Surrogate-model predictions

Crystal & Method & Remark & Interfacial work of separation [J/m^2] \\
\hline
I4/mmm HfH2(112) on Cmc21 K2Se3(110) & surrogate r²SCAN+rVV10 & this method failed a lab check: work of separation & 1.37 \\
Fm-3m LiF(100) on P42/mnm SnO2(101) & surrogate r²SCAN+rVV10 & - & 0.89 \\
AuSn$_4$(010)/silver indium oxide (01$\bar{1}$2) junction & surrogate r²SCAN+rVV10 & this method failed a lab check: work of separation & 0.9 \\
pentatungsten trisilicide (101)/lead(100) junction & surrogate r²SCAN+rVV10 & - & 1.95 \\
P42/mnm MoO2(001) on P21/m TiS3(001) & surrogate r²SCAN+rVV10 & this method failed a lab check: work of separation & 0.84 \\
ErMg(100)/gadolinium tantalate (001) junction & surrogate r²SCAN+rVV10 & this method failed a lab check: work of separation & 2.36 \\
chromium monoboride (021)/magnesium tungstate (010) junction & surrogate r²SCAN+rVV10 & this method failed a lab check: work of separation & 1.82 \\
zirconium carbide (100)/MgAl$_2$C$_2$(10$\bar{1}$1) junction & surrogate r²SCAN+rVV10 & this method failed a lab check: work of separation & 2.28 \\
FeNi(001)/YCu$_5$(0001) junction & surrogate r²SCAN+rVV10 & - & 3.28 \\
Pm-3m Po(100) on Fd-3m Ge(110) & surrogate r²SCAN+rVV10 & this method failed a lab check: work of separation & 0.92 \\
Ca$_4$As$_2$O(101)/SrMg$_2$Sb$_2$(0001) junction & surrogate r²SCAN+rVV10 & - & 1.11 \\
NdCd(111)/ditungsten carbide (010) junction & surrogate r²SCAN+rVV10 & - & 3.63 \\
Pd$_3$Te$_2$(110)/dihafnium silicide (101) junction & surrogate r²SCAN+rVV10 & - & 3.61 \\
niobium tetratelluride (100)/pentavanadium trisilicide (100) junction & surrogate r²SCAN+rVV10 & - & 2.71 \\
HfRu(100)/SiC$_2$N$_4$(100) junction & surrogate r²SCAN+rVV10 & this method failed a lab check: work of separation & 2.59 \\
Fm-3m Pd(100) on Fddd TiGe2(010) & surrogate r²SCAN+rVV10 & - & 3.72 \\
aluminum(111) on lanthanum phosphate (010) & surrogate r²SCAN+rVV10 & this method failed a lab check: a work of adhesion's change between two substrates & 0.57 \\
Fd-3m YPt2(100) on P-3m1 MgAl2C2(0001) & surrogate r²SCAN+rVV10 & this method failed a lab check: work of separation & 2.13 \\
Pnma PdSi(011) on F-43m BAs(111)B & surrogate r²SCAN+rVV10 & this method failed a lab check: work of separation & 2.24 \\
rubidium iodide (110)/yttrium orthoferrite (100) junction & surrogate r²SCAN+rVV10 & - & 0.79 \\
trinickel silicide (100)/thulium oxyiodide (001) junction & surrogate r²SCAN+rVV10 & this method failed a lab check: work of separation & 0.96 \\
zirconium carbide (100)/KLaTe$_2$(0001) junction & surrogate r²SCAN+rVV10 & this method failed a lab check: work of separation & 0.25 \\
Pm-3m ThRh3(111) on Fd-3m Si(111) & surrogate r²SCAN+rVV10 & this method failed a lab check: work of separation & 3.64 \\
tungsten disilicide (110)/platinum silicide (100) junction & surrogate r²SCAN+rVV10 & - & 3.03 \\